Machine-learning estimates, not calculations

α-quartz SiO2 (space group P3221), B on Si's site next to Zn on Si's site by surrogate HSE06 (remark: shallow levels aren't counted) → E(−1/0) - E_VBM 1.87 eV
monoclinic HfO2 (space group #14), Ti-for-Hf substitution paired with a Cu-for-Hf substitution (Ti_Hf–Cu_Hf) by ML-HSE06 (remark: shallow levels aren't counted) → E(−4/−3) - E_VBM 4.53 eV